{"compound": "Ca2GeS4", "space_group": "Fddd", "method": "ML-r²SCAN+rVV10", "mean electron effective mass [m_e]": 0.67}
{"compound": "Mg3NPb", "space_group": "#221", "method": "ML-r2SCAN meta-GGA", "bulk modulus [GPa]": 75}
{"compound": "cubic CsPbBr3 (100)/A15 Cr3Si (100) junction", "method": "ML-r²SCAN+rVV10", "remark": "this method failed a lab check", "work of separation [J/m²]": 1.57}
{"compound": "F7LiYb2", "space_group": "#35", "method": "ML-r²SCANh", "predicted band gap [eV]": 3.41}